These calculated values have been blurred a little, so none is exact

| crystal | symmetry | system | theory | remark | result |
|---|---|---|---|---|---|
| 4H-SiC | P63mc | Si on C's site next to vanadium (V, which isn't a vacancy) on Si's site | approximate HSE06 | - | E_b (> 0 is attractive) for p-type limit, E_F = E_v 1.57 eV |
| quartz (SiO2) | P3221 | complex of substitutional Ge on the Si sublattice and interstitial Cu | approximate HSE06 | - | binding energy of the +1 complex 0.1 eV |
| wurtzite GaN | P63mc | Sc at a site normally held by Ga adjacent to P occupying one N site | approximate HSE06 | - | ε(+1/0) measured down from the conduction band edge 2.13 eV |
| alpha-Al2O3 | - | Mg atom occupying an Al site paired with a V_Al vacancy | approximate HSE06 | Mg_Al–v_Al can rearrange into a lower defect; v_Al can rearrange into a lower defect | charge-conserving binding energy for Mg_Al(-1) + v_Al(0) → Mg_Al–v_Al(-1) 0.56 eV |
| monoclinic HfO2 | P21/c | Si on Hf's site next to interstitial N | approximate HSE06 | N_i can rearrange into a lower defect | fixed-charge binding energy for Si_Hf(0) + N_i(+2) → Si_Hf–N_i(+2) 1.82 eV |
| diamond | - | nearest-neighbor pair of a Si_C substitution and a N_C substitution | approximate HSE06 | - | binding energy for E_F pinned at the valence band's top 1.26 eV |
| wurtzite AlN | P63mc | O_N-Zn_Al complex | approximate HSE06 | at or just beyond a band edge in HSE06 | position of the 0/-2 level above the VBM 5.64 eV |
| diamond cubic Si | Fd-3m | substitutional Ge on the Si site adjacent to the C_i defect | approximate HSE06 | - | +1/0 charge-state transition energy above the VBM 0.31 eV |